A fitted model's guesses for materials that may not exist (not first-principles results)

trigonal Zn₂NCl (P3̄m1, #164), Zn self-interstitial | ML-r²SCAN+rVV10 with HSE06 band edges (remark: further charges may be stable) | (+/0) donor level above the valence band 2.5 eV
amorphous ZrO₂ with a W₃Zn metal gate | ML-r²SCAN (remark: a learned potential made the glass) | unrelaxed work of adhesion 2.0 J/m2